Estimated by a model fitted to DFT

Within surrogate r2SCAN+rVV10, MnAl (001) [P4/mmm] on top of CuTe (001) [Pmmn] is found to have an ideal work of separation of 1.4 J m⁻².

TaNi₃ (100) [Pmmn] on top of Pd₅B₂ (100) [C2/c] was studied in surrogate r2SCAN+rVV10, where its ideal work of separation equals 3.7 J m⁻².

Cu (111) [Fm3̄m] on top of KAs (010) [P2₁2₁2₁] was studied in surrogate r2SCAN+rVV10 (remark: this method failed a lab check: work of separation), where its ideal work of separation equals 0.7 J m⁻².

Mo₃Si (100) [Pm3̄n] on top of Si₃Ge (110) [P4̄m2] [diamond structure (100)] was studied in surrogate r2SCAN+rVV10 (remark: this method failed a lab check: work of separation), where its ideal work of separation equals 3.9 J m⁻².

Ce (001)/CaWO₄ (001) was studied in surrogate r2SCAN+rVV10 (remark: this method failed a lab check: a work of adhesion's change between two substrates), where its ideal work of separation equals 1.4 J m⁻².

Sc₂Se₃ (001) [Fddd] on top of ZnSe (110) [F4̄3m] was studied in surrogate r2SCAN+rVV10, where its ideal work of separation equals 1 J m⁻².

Within surrogate r2SCAN+rVV10, TaP (101) [I4₁md] on top of NbN (101̄0) [P6̄m2] is found to have an ideal work of separation of 1.9 J m⁻².

Within surrogate r2SCAN+rVV10, Y₂C (0001) [R3̄m] on top of SrMg₂Bi₂ (0001) [P3̄m1] (remark: this method failed a lab check: work of separation) is found to have an ideal work of separation of 1.3 J m⁻².

Within surrogate r2SCAN+rVV10, BeO (112̄0) [P6₃mc] on top of YPtSb (110) [F4̄3m] is found to have an ideal work of separation of 0.6 J m⁻².

Within surrogate r2SCAN+rVV10, LaAlO₃ (110) [Pm3̄m] on top of Bi₂GeO₅ (100) [Cmc2₁] is found to have an ideal work of separation of 1.3 J m⁻².

Within surrogate r2SCAN+rVV10, R-3 Ba2BiSbO6(10-14) on Pm-3m BaSnO3(110) is found to have an ideal work of separation of 2.5 J m⁻².

P63/mmc Er(0001) on Pm-3m TiRu(111) was studied in surrogate r2SCAN+rVV10, where its ideal work of separation equals 4 J m⁻².

NiGe (001) [Pnma] on top of Bi₂Ru₂O₇ (100) [Fd3̄m] was studied in surrogate r2SCAN+rVV10, where its ideal work of separation equals 2.4 J m⁻².

Within surrogate r2SCAN+rVV10, SrTl (100) [Pm3̄m] on top of Co₂FeAl (100) [Fm3̄m] is found to have an ideal work of separation of 3 J m⁻².

Cu3Au(111) on ReO3(110) (rhenium trioxide structure) was studied in surrogate r2SCAN+rVV10 (remark: this method has passed no lab check, and failed one on pairs that react), where its ideal work of separation equals 0.8 J m⁻².

Within surrogate r2SCAN+rVV10, Cmcm TiSi2(021) on Fm-3m PtIn2(111) is found to have an ideal work of separation of 1.8 J m⁻².

Within surrogate r2SCAN+rVV10, P6/mmm TaB2(10-12) on Pm-3m YbIn(111) is found to have an ideal work of separation of 2.8 J m⁻².

P4/mmm TiAl(110) on I41/amd Sn(110) was studied in surrogate r2SCAN+rVV10, where its ideal work of separation equals 2 J m⁻².

B₆P (011̄2) [R3̄m] on top of BaZnO₂ (0001) [P3₁21] was studied in surrogate r2SCAN+rVV10, where its ideal work of separation equals 1.7 J m⁻².

CuAu(101) on TaN(10−11) (ε-TaN structure) was studied in surrogate r2SCAN+rVV10 (remark: this method has passed no lab check, and failed one on pairs that react), where its ideal work of separation equals 2.7 J m⁻².

C2/m CoGe(001) on I4/mcm Cr5B3(001) was studied in surrogate r2SCAN+rVV10, where its ideal work of separation equals 5 J m⁻².

ZrAl₃ (001) [I4/mmm] on top of Sr₃Ti₂O₇ (001) [I4/mmm] was studied in surrogate r2SCAN+rVV10 (remark: this method failed a lab check: work of separation), where its ideal work of separation equals 2 J m⁻².

Within surrogate r2SCAN+rVV10, Ca₃GeO (011) [Imma] on top of SrGa₂Te₄ (110) [Cccm] is found to have an ideal work of separation of 1.7 J m⁻².

Within surrogate r2SCAN+rVV10, AlInN₂ (100) [Pmc2₁] [wurtzite (11-20)] on top of Li₂S (111) [Fm3̄m] is found to have an ideal work of separation of 0.9 J m⁻².

Within surrogate r2SCAN+rVV10, NiAl (110)/TiSi (001) (remark: this method has passed no lab check, and failed one on pairs that react) is found to have an ideal work of separation of 2.8 J m⁻².

Zr₅Si₃ (101̄0) [P6₃/mcm] on top of Hf (101̄1) [P6₃/mmc] was studied in surrogate r2SCAN+rVV10, where its ideal work of separation equals 3.7 J m⁻².

Within surrogate r2SCAN+rVV10, Fm-3m K2PdCl6(111) on Pnma CaH2(001) is found to have an ideal work of separation of 0.8 J m⁻².

Within surrogate r2SCAN+rVV10, Hf (101̄1) [P6₃/mmc] on top of Tm (0001) [P6₃/mmc] is found to have an ideal work of separation of 3 J m⁻².

TiSi₂ (010) [Cmcm] on top of NaBr (110) [Fm3̄m] was studied in surrogate r2SCAN+rVV10 (remark: this method failed a lab check: work of separation), where its ideal work of separation equals 0.7 J m⁻².

Within surrogate r2SCAN+rVV10, YPt₃ (100) [Pm3̄m] on top of Mo (110) [Im3̄m] is found to have an ideal work of separation of 5 J m⁻².

Within surrogate r2SCAN+rVV10, Fm-3m Co2MnSi(110) on I-42d CuAlSe2(110) (remark: this method failed a lab check: work of separation) is found to have an ideal work of separation of 1.7 J m⁻².

Im-3m Mo(110) on Pm-3n Nb3Sn(110) was studied in surrogate r2SCAN+rVV10, where its ideal work of separation equals 5.1 J m⁻².